{"compound": "Sc6Cu2Ga", "space_group": "P-3c1", "method": "ML-r2SCAN meta-GGA", "plasma frequency [eV]": 1.65}
{"compound": "Fe4YZr", "space_group": "P6/mmm, #191", "method": "ML-r2SCAN meta-GGA", "plasma frequency [eV]": 3.12}
{"compound": "Au4Cu2Na", "space_group": "I4/mmm, #139", "method": "ML-r2SCAN meta-GGA", "plasma frequency [eV]": 5.90}
{"compound": "Hf3PTe2", "space_group": "Immm, #71", "method": "ML-r2SCAN+rVV10", "plasma frequency [eV]": 3.65}
{"compound": "GaNi6Te2", "space_group": "I4mm, #107", "method": "ML-r2SCAN meta-GGA", "plasma frequency [eV]": 3.01}
{"compound": "Hf2NiTe4", "space_group": "C2/m, #12", "method": "ML-r2SCAN+rVV10", "plasma frequency [eV]": 1.72}
{"compound": "AlFe5Mn2", "space_group": "P4/mmm, #123", "method": "ML-r2SCAN meta-GGA", "plasma frequency [eV]": 3.99}
{"compound": "SrIr2Si", "space_group": "P63/mmc", "method": "ML-r2SCAN meta-GGA", "plasma frequency [eV]": 3.95}
{"compound": "Co3Sc4Sn", "space_group": "P-1, #2", "method": "ML-r2SCAN meta-GGA", "plasma frequency [eV]": 1.86}
{"compound": "Ag3Ir2Zr3", "space_group": "P-62m, #189", "method": "ML-r2SCAN meta-GGA", "plasma frequency [eV]": 3.56}
{"compound": "Co3Hf2Sc2", "space_group": "R-3m, #166", "method": "ML-r2SCAN meta-GGA", "plasma frequency [eV]": 3.09}
{"compound": "Ba3Ga5Si5Sn4", "space_group": "P3m1, #156", "method": "ML-r2SCAN meta-GGA", "plasma frequency [eV]": 3.02}
{"compound": "AsSTa", "space_group": "Immm, #71", "method": "ML-r2SCAN meta-GGA", "plasma frequency [eV]": 3.05}
{"compound": "FeRh4VZn2", "space_group": "P4/mmm, #123", "method": "ML-r2SCAN meta-GGA", "plasma frequency [eV]": 2.47}
{"compound": "As2NdSc", "space_group": "I4_1/amd, #141", "method": "ML-r2SCAN meta-GGA", "plasma frequency [eV]": 1.75}
{"compound": "C4Fe3Hf6O3Ta2", "space_group": "P3m1, #156", "method": "ML-r2SCAN meta-GGA", "plasma frequency [eV]": 2.00}